Estimated by a model fitted to DFT

Task: estimate the ML-predicted r2SCAN+rVV10 result for cubic VN(100) grown on tetragonal PdHg(101).
Answer: separation work 1.49 J m⁻²

Q: What does ML-predicted r2SCAN+rVV10 give for W(110) (Im3̄m) grown on cubic Ac(111)?
A: The separation work is 2.97 J m⁻².

Q: What does ML-predicted r2SCAN+rVV10 give for hexagonal TiB₂(0001) grown on cubic Ir(111)?
A: The separation work is 6.64 J m⁻².

Q: What does ML-predicted r2SCAN+rVV10 give for orthorhombic Ag₃Sn(100) grown on rhombohedral LaCuO₂(011̄2) (remark: this method failed a lab check: work of separation)?
A: The separation work is 0.76 J m⁻².

Q: What does ML-predicted r2SCAN+rVV10 give for I-42d CuAlSe2(110) on F-43m AlP(110)?
A: The separation work is 1.73 J m⁻².

Q: What does ML-predicted r2SCAN+rVV10 give for cubic Mg₃NF₃(100) grown on cubic BaSnO₃(100)?
A: The separation work is 3.17 J m⁻².

Task: estimate the ML-predicted r2SCAN+rVV10 result for cubic PrCd(110) grown on trigonal PtSe₂(0001).
Answer: separation work 1.53 J m⁻²

Q: What does ML-predicted r2SCAN+rVV10 give for cubic LaSn₃(110) grown on cubic PbTe(100) (remark: this method failed a lab check: work of separation)?
A: The separation work is 0.84 J m⁻².

Task: estimate the ML-predicted r2SCAN+rVV10 result for Pnma Ca3AsN(100) on Fm-3m CaF2(110).
Answer: separation work 1.27 J m⁻²

Q: What does ML-predicted r2SCAN+rVV10 give for cubic TaC(100) grown on hexagonal Er(0001)?
A: The separation work is 2.99 J m⁻².

Task: estimate the ML-predicted r2SCAN+rVV10 result for cubic PbTiO₃(100) grown on hexagonal CuScO₂(112̄0).
Answer: separation work 1.49 J m⁻²

Q: What does ML-predicted r2SCAN+rVV10 give for R-3m PtTe(0001) on I4/m Ba2CaWO6(101) (remark: this method failed a lab check: work of separation)?
A: The separation work is 0.53 J m⁻².